Wherever a method is named below, the value is a machine-learned estimate of what it would give, not a calculation or measurement. Some random noise has been added.

The ML-predicted HSE result for the binding energy (cost of moving the two defects far apart, all species neutral) of the nearest-neighbour pair of Au at a site normally held by W and Hf substituting for W in WSe2 monolayer is 1.3 eV.
We consider CuAu(101) deposited over 11.0 atoms/nm² of B on TaN(110) (rock salt type) (remark: this method has passed no lab check, and failed one on pairs that react), for which the ML-predicted r2SCAN+rVV10 relaxed separation work (lower of the values for leaving the impurity on the film or on the substrate) is 2.6 J/m^2.
We report the ML-predicted r2SCAN+rVV10 relaxed separation work for the TiN(001)/BaO-terminated cubic perovskite-structured BaTiO3(001) interface after the addition of Mn at 1/4 monolayer coverage (remark: this method failed a lab check: a work of adhesion's change between two substrates) as 1.2 J/m^2.
The interface segregation energy (lowest-energy interface site minus semiconductor bulk site) obtained with ML-predicted r²SCAN for an interstitial Fe atom at an interface site in the Ni2Ge (Co2Si type)/Ge(100) stack (remark: an idealized interface) is -3.3 eV.
